Predictions of a model fitted to DFT for real and hypothetical materials (not simulated directly).

When a SiO1.29N0.14 gate dielectric on 4H-SiC is calculated with ML-r2SCAN with hybrid band edges (remark: a learned potential made the glass; this method failed a lab check), the electron barrier is 2.88 eV.

When a Nb0.8Ge0.2O1.6 gate dielectric on 4H-SiC is calculated with ML-r2SCAN with hybrid band edges (remark: a learned potential made the glass; this method failed a lab check), the electron barrier is -0.23 eV.

When amorphous Si0.7Sc0.3O1.85 on 4H-SiC is calculated with ML-r2SCAN with hybrid band edges (remark: a learned potential made the glass; this method failed a lab check), the electron barrier is 2.33 eV.

We ran ML-r2SCAN with hybrid band edges on a Sm0.9Ho0.1O1.5 gate dielectric on GaN (remark: a learned potential made the glass; this method failed a lab check; 4f levels left out) and found that its electron barrier is 1.19 eV.

When an Y0.5Hf0.5O1.5N0.17 gate dielectric on GaN is calculated with ML-r2SCAN with hybrid band edges (remark: a learned potential made the glass; this method failed a lab check), the electron barrier is 1.53 eV.

When amorphous Dy0.7Zr0.3O1.65 on GaN is calculated with ML-r2SCAN with hybrid band edges (remark: a learned potential made the glass; this method failed a lab check; 4f levels left out), the electron barrier is 1.46 eV.

We ran ML-r2SCAN with hybrid band edges on a La0.7Ti0.3O1.65 gate dielectric on GaN (remark: a learned potential made the glass; this method failed a lab check) and found that its electron barrier is 1.73 eV.

We ran ML-r2SCAN with hybrid band edges on a Si0.6Al0.4O0.72N0.72 gate dielectric on GaN (remark: a learned potential made the glass; this method failed a lab check) and found that its electron barrier is 2.70 eV.

We ran ML-r2SCAN with hybrid band edges on a Hf0.5Si0.5O1.45N0.36 gate dielectric on ML WSe2 (remark: a learned potential made the glass; this method failed a lab check) and found that its electron barrier is 1.46 eV.

When a Hf0.9Si0.1O2 gate dielectric on GaN is calculated with ML-r2SCAN with hybrid band edges (remark: a learned potential made the glass; this method failed a lab check), the electron barrier is 2.10 eV.

We ran ML-r2SCAN with hybrid band edges on a BeO gate dielectric on InGaAs2 (remark: a learned potential made the glass; this method failed a lab check) and found that its electron barrier is 4.26 eV.

We ran ML-r2SCAN with hybrid band edges on a Hf0.9Mg0.1O1.38N0.35 gate dielectric on GaN (remark: a learned potential made the glass; this method failed a lab check) and found that its electron barrier is 1.34 eV.

We ran ML-r2SCAN with hybrid band edges on amorphous Zr0.8Sr0.2O1.1N0.47 on GaN (remark: a learned potential made the glass; this method failed a lab check) and found that its electron barrier is 1.13 eV.

We ran ML-r2SCAN with hybrid band edges on a Ga0.7Zr0.3ON0.43 gate dielectric on GaN (remark: a learned potential made the glass; this method failed a lab check) and found that its electron barrier is 0.61 eV.

We ran ML-r2SCAN with hybrid band edges on a Zr0.6Al0.4O1.8 gate dielectric on InSb (remark: a learned potential made the glass; this method failed a lab check) and found that its electron barrier is 3.03 eV.

We ran ML-r2SCAN with hybrid band edges on amorphous B0.6Ti0.4O1.03N0.44 on 4H-SiC (remark: a learned potential made the glass; this method failed a lab check) and found that its electron barrier is 0.30 eV.